Machine-learning estimates, not calculations

With ML-predicted r2SCAN+rVV10, we obtain for Fd-3m YNi2(100) on Pm-3n Nb3Te(110) a work of separation of 3.6 J/m². Calculations on the TiN(100)/SrCeN2(10-14) interface with ML-predicted r2SCAN+rVV10 (remark: this method failed a lab check: work of separation) yield a work of separation of 1.2 J/m². Calculations on the WC(10-10)/Ba2In2O5(100) interface with ML-predicted r2SCAN+rVV10 (remark: this method failed a lab check: work of separation) yield a work of separation of 2.1 J/m². With ML-predicted r2SCAN+rVV10, we obtain for the MnSb(10-11)/Nb3B2(100) interface a work of separation of 3.3 J/m². With ML-predicted r2SCAN+rVV10, we obtain for Pm-3m YB6(110) on Pnnm FeAs2(101) (remark: this method failed a lab check: work of separation) a work of separation of 2.2 J/m². With ML-predicted r2SCAN+rVV10, we obtain for the ScAlN2(110) [wurtzite (10-10)]/SrTiO3(110) interface a work of separation of 1.5 J/m². Calculations on the Tc(0001)/TmTl(111) interface with ML-predicted r2SCAN+rVV10 yield a work of separation of 3 J/m². With ML-predicted r2SCAN+rVV10, we obtain for the Ir3Ge7(110)/Cu2GeTe3(121) interface a work of separation of 1.5 J/m². With ML-predicted r2SCAN+rVV10, we obtain for Pnma NiSi(111) on I4/mmm SrGa4(112) a work of separation of 2.3 J/m². Calculations on the NbGa3(112)/ZnO(11-20) interface with ML-predicted r2SCAN+rVV10 (remark: this method failed a lab check: work of separation) yield a work of separation of 1.9 J/m². With ML-predicted r2SCAN+rVV10, we obtain for the CoSn2(110)/ScTaO4(010) interface (remark: this method failed a lab check: work of separation) a work of separation of 0.5 J/m². With ML-predicted r2SCAN+rVV10, we obtain for the BaF2(110)/YF3(101) interface a work of separation of 0.5 J/m².